# Predictions of a model fitted to DFT for possibly hypothetical materials (not simulated directly)

Task: estimate the ML-HSE06 hybrid DFT result for a (001) slab of Ag2CdGeS4 (space group I-42m, no. 121) (from the bulk band edges).
Answer: ionization energy 5.70 eV

Q: What does ML-HSE06 hybrid DFT give for a (001) slab of Be5S3Se2 (space group I-4m2, no. 119) (from the bulk band edges)?
A: The ionization energy is 6.26 eV.